Provenance: each value below was estimated by a machine-learned model emulating the named method, and none was calculated or measured. Some random noise has been added.

Property: work of separation (relaxed, with the impurity staying on whichever surface gives the lower energy); system: the Y(0001)-on-rock salt-type MgO(001) interface carrying 6.8 atoms/nm² of S (remark: this method failed a lab check: a work of adhesion's change between two substrates); ML-predicted r2SCAN+rVV10 value: 0.77 J/m².
The ML-predicted r2SCAN+rVV10 number for the work of separation of Ni(001) bonded to Ga2O3(010) (β-gallia structure) with 5.8 H atoms per square nanometre in between (remark: this method failed a lab check: a work of adhesion's change between two substrates) is 2.2 J/m².
For an interface holding 13.8 atoms/nm² of O between Ag(111) and Ca-ended CaTiO3(010) (orthorhombic perovskite structure) (remark: this method failed a lab check: a work of adhesion's change between two substrates), the ML-predicted r2SCAN+rVV10 work of separation after relaxation is 1.6 J/m2.
The short answer is that the ML-predicted r2SCAN relaxed work of separation (cost per unit area of detaching the film, with the impurity on the more favourable face) for the interface between Pb(111) and B-ended VB2(0001) (aluminium diboride structure) containing 2.9e14 atoms/cm² of H (remark: not checked against measurements) is 0.8 J/m2.
If you need the relaxed adhesion energy (work per area to split the interface, minimized over which surface keeps the impurity) for Au(111) in contact with ReO3(110) (rhenium trioxide structure) across an interface containing 1/3 ML of S (remark: this method has passed no lab check, and failed one on pairs that react), ML-predicted r2SCAN+rVV10 gives about 0.5 J/m2.
The predicted work of separation for the Sn(100)/anti-anatase-type Mo2N(100) junction incorporating 7.9 atoms/nm² of B (remark: not checked against measurements), using ML-predicted r2SCAN, is about 1.2 J/m2.
ML-predicted r2SCAN+rVV10 relaxed work of separation (cost per unit area of detaching the film, with the impurity on the more favourable face) for Ni(111) on KTaO3(110) (cubic perovskite structure) with an amount of C equivalent to 0.17 ML between them (remark: this method failed a lab check: a work of adhesion's change between two substrates): 1.2 J/m2.
